Surrogate-model predictions

Q: What does ML-predicted HSE06 give for Mo in place of one Hf atom next to a Mn_i interstitial in monoclinic HfO2 (P21/c) (remark: shallow levels aren't counted)?
A: The location of ε(0/-1) above the valence band edge is 4.2 eV.

Task: estimate the surrogate HSE06 result for a single C interstitial directly beside the Cl-on-O substitution in fluorite CeO2 (remark: shallow levels aren't counted).
Answer: +3/+1 level relative to the VBM 2.44 eV

Q: What does ML-predicted HSE06 give for the nearest-neighbour pair of substitutional Ge on the Ga site and one I atom in place of a host N atom in wurtzite GaN (P63mc) (remark: shallow levels aren't counted)?
A: The transition level above valence band (+3/+1) is 2.17 eV.

Task: estimate the estimated HSE06 result for a complex of tin replacing an aluminum atom and a titanium atom occupying an aluminum site in wurtzite AlN (P63mc) (remark: shallow levels aren't counted).
Answer: ε(+2/+1) referenced to the valence band edge 2.94 eV

Task: estimate the ML-HSE06 result for a complex of interstitial F and a single Li interstitial at nearest-neighbour separation in BN (F-43m) (remark: shallow levels aren't counted).
Answer: thermodynamic charge transition level (+1/0) from the valence band 0.63 eV

Q: What does estimated HSE06 give for the B_Si substitutional defect and Ti substituting for Zr side by side in zircon, ZrSiO4 (remark: shallow levels aren't counted)?
A: The thermodynamic charge transition level (+1/0) from the valence band is 0.52 eV.

Task: estimate the ML-HSE06 result for the Zr_Si-C_i pair in α-quartz SiO2 (P3221) (remark: shallow levels aren't counted).
Answer: E(0/-1) − E_VBM 5.23 eV

Q: What does ML-predicted HSE06 give for C on the O site paired with an extra, interstitial Li atom in bixbyite In2O3 (remark: shallow levels aren't counted)?
A: The +7/+5 level relative to the VBM is 1.1 eV.

Task: estimate the ML-estimated HSE06 result for Al on Si's site next to interstitial F in Si2N2O (Cmc21) (remark: shallow levels aren't counted).
Answer: transition level for -1/-2 relative to the VBM 2.22 eV

Q: What does ML-estimated HSE06 give for the V_Zr-V_Zr pair in monoclinic ZrO2 (P21/c) (remark: shallow levels aren't counted)?
A: The energy of the 0/-1 transition above the valence band top is 1.71 eV.

Task: estimate the ML-HSE06 result for the first-neighbour pair formed by substitutional P on the La site and a single Ga atom replacing La in hexagonal La2O3 (remark: shallow levels aren't counted).
Answer: E(-2/-4) − E_VBM 4.46 eV

Q: What does estimated HSE06 give for C on O's site next to Na on Hf's site in HfZrO4 (Pc) (an ordered alloy) (remark: shallow levels aren't counted)?
A: The -3/-5 ionization level above the VBM is 4.02 eV.

Q: What does ML-predicted HSE06 give for the Ba_Ga-Te_As complex in zinc-blende GaAs (F-43m) (remark: shallow levels aren't counted)?
A: The thermodynamic +1/0 level above the valence band is 0.1 eV.

Task: estimate the surrogate HSE06 result for the first-neighbour pair formed by an interstitial Co atom and Si on the C sublattice in C (Fd-3m) (remark: shallow levels aren't counted).
Answer: transition level above valence band (0/-1) 4.42 eV

Task: estimate the surrogate HSE06 result for one Ge atom in place of a host Sr atom as a nearest neighbour of interstitial C in tetragonal SrTiO3 (I4/mcm) (remark: shallow levels aren't counted).
Answer: (+1/0) level measured from the valence band maximum 2.68 eV

Q: What does estimated HSE06 give for a nearest-neighbor pair of Y at a Sn site and a Si atom occupying a Sn site in rutile SnO2 (remark: shallow levels aren't counted)?
A: The transition level above valence band (+2/+1) is 0.06 eV.